Estimates for ideal, clean interfaces

Formula; Theory; Remark; Result
Pm-3m Sc3InN(110) on I4/mcm Hf2Si(001); surrogate r2SCAN+rVV10; -; work of interfacial separation 2.26 J m-2
monoclinic indium niobate (010) with a monoclinic niobium diarsenide (001) overlayer; surrogate r2SCAN+rVV10; this method failed a lab check: work of separation; work of interfacial separation 2 J m-2
monoclinic Pd7Se2(100) with a tetragonal Zr2Ni(110) overlayer; surrogate r2SCAN+rVV10; -; work of interfacial separation 4.45 J m-2
magnesium(0001) on a boron nitride (0001) (layered boron nitride type) substrate; surrogate r2SCAN+rVV10; this method failed its lab check; work of separation (WoS) 0.23 J m-2
cubic calcium selenide (100) with a cubic lead sulfide (111) overlayer; surrogate r2SCAN+rVV10; -; work of interfacial separation 0.3 J m-2
titanium disilicide (021) [Cmcm] with a cubic silver(111) overlayer; surrogate r2SCAN+rVV10; -; work of interfacial separation 2.01 J m-2
Pm-3m TlBr(110) on Fm-3m Mg2Ge(111); surrogate r2SCAN+rVV10; -; work of interfacial separation 0.63 J m-2
tetragonal Si3Ge(110) [diamond structure (100)] with a cubic ScRh3(100) overlayer; surrogate r2SCAN+rVV10; this method failed a lab check: work of separation; work of interfacial separation 5.08 J m-2
hexagonal holmium(10-10) with a hexagonal niobium diboride (10-11) overlayer; surrogate r2SCAN+rVV10; -; work of interfacial separation 3.33 J m-2
cubic gallium arsenide (110) with a monoclinic titanium monoxide (201) overlayer; surrogate r2SCAN+rVV10; this method failed a lab check: work of separation; work of interfacial separation 1.61 J m-2
Pm-3m ScAl3(100) on P63/mmc Co(0001); surrogate r2SCAN+rVV10; -; work of interfacial separation 3.82 J m-2
orthorhombic BaAg2(011) with a hexagonal AlTi4N3(0001) overlayer; surrogate r2SCAN+rVV10; -; work of interfacial separation 2.22 J m-2